According to ML-RPBE, the (013) surface of Cr6BC3 [Amm2] has a H adsorption energy (RPBE) of -0.49 eV.
At the ML model of the study of adsorption in HSE06+D4 (starting from r²SCAN's structures) level, the tetragonal CoSbO₄(110) surface [#113] shows a ΔE_ads(OH) at the HSE06-D4 level of 0.89 eV.